Machine-learning estimates, not calculations

Within ML-r2SCAN+rVV10, P4/nmm HfSiS(001) on Pm-3m SrTiO3(100) (remark: this method failed a lab check: work of separation) is found to have a work of separation of 0.5 J/m².